These calculated values have been blurred a little, so none is exact.

Our approximate r2SCAN estimate of the transition level above valence band (+1/-1) for Sr on Hf's site next to interstitial Li in monoclinic HfO2 (P21/c) (remark: the host may rearrange around Sr_Hf–Li_i(+1)) is -0.04 eV.
If approximate r2SCAN (Ansatz, on a learned potential's structure, mesh ang: 32) is used for a Σ5(210) boundary in copper modeled in a 2-fold cell containing a roomy-site vacancy and carbon in interstice 2, the resulting segregation energy per defect is -0.14 eV.
The approximate r2SCAN functional places the lowest energy found relative to the nearest pair (charge 0, 4.36 Å apart) for Ga on Si's site next to P on Si's site in 4H-SiC (P63mc) at about 0.4 eV.
For the migration barrier (in all three dimensions) of P migration by the interstitial mechanism in Cu2O (Pn-3m, cuprite, charge +1) (remark: At the highest saddle the closed shell isn't the lowest electronic state), approximate r2SCAN yields 1.25 eV.
For a substitutional Te impurity (As or P site) at the In₀.₅Ga₀.₅As/InP(001) interface (1.43×10¹⁴ atoms/cm²), we find the approximate HSE06 partition energy (inside In0.5Ga0.5As less inside InP) to be about -0.17 eV.
The predicted electron barrier for a Ni₃Si(111) (Pm3̄m)/AgLaOS(102) (P4/nmm) Schottky contact (remark: this method failed a lab check: a barrier's change between two metals on one substrate), using approximate r2SCAN+rVV10 with HSE06 band edges, is 0.9 eV.
Within the approximate r2SCAN approximation, the segregation energy (from the interior of GaAs) for an interstitial F atom at the GaAs-on-Ge(001) interface (1.55×10¹⁴ atoms/cm²) takes the value about -0.3 eV.
In this work, the segregation energy (from the interior of Si0.75Ge0.25) for antimony substituted for germanium or silicon at the interface of Si₀.₇₅Ge₀.₂₅ grown on Si(110) (1.19×10¹⁴ atoms/cm²) (remark: the alloy is an ordered stand-in) at the approximate HSE06 level is about -0.01 eV.
With exchange and correlation described by approximate r2SCAN, the free energy of segregation to grain boundaries for Mo with Co in solid solution (700 K) is -1.2 eV.
This section concerns the SrₓPb₁₋ₓSnO₃ (x = 0.5)/Ba₀.₅Sr₀.₅Hf₀.₇₅Ti₀.₂₅O₃ heterojunction on a (001) Sr₀.₅Pb₀.₅SnO₃ substrate (remark: this method failed a lab check: barrier for electrons), whose electron barrier from the first layer into the second in approximate dielectric-dependent hybrid + SOC is about 0.61 eV.
With approximate r2SCAN+rVV10 with HSE06 band edges, the electron barrier from the lower sheet into the upper for the PtS₂/MoSTe vdW heterojunction is -0.77 eV.
The binding energy (positive if they attract) (C_B(+1) + v_N(+1) → C_B–v_N(+2)) that approximate r2SCAN assigns to the C_B–V_N complex in boron nitride (F4̄3m, No. 216) (remark: C_B–v_N can rearrange into a lower defect; v_N can rearrange into a lower defect) is -0.07 eV.
Result for Ca in Au at 900 K, approximate r2SCAN level, free energy of segregation to grain boundaries: about -0.59 eV.
